Output of a DFT surrogate for materials that may not exist (not simulated directly).

Calculations on amorphous B0.7Pr0.3O0.91N0.39 on GaN with ML-r2SCAN with hybrid band edges (remark: a learned potential made the glass; this method failed a lab check; 4f levels left out) yield a conduction-band edge of B0.7Pr0.3O0.91N0.39 above that of GaN of 2.65 eV.
With ML-r2SCAN with hybrid band edges, we obtain for the a-Ga0.7Hf0.3O1.41N0.16/gallium nitride interface (remark: a learned potential made the glass; this method failed a lab check) a conduction-band edge of Ga0.7Hf0.3O1.41N0.16 above that of GaN of 0.86 eV.
Calculations on amorphous Sr0.8Nb0.2O1.3 on GaN with ML-r2SCAN with hybrid band edges (remark: a learned potential made the glass; this method failed a lab check) yield a conduction-band edge of Sr0.8Nb0.2O1.3 above that of GaN of 1.41 eV.
With ML-r2SCAN with hybrid band edges, we obtain for amorphous P2Si2O9 on Si (remark: a learned potential made the glass; this method failed a lab check) a conduction-band edge of P2Si2O9 above that of Si of 3.51 eV.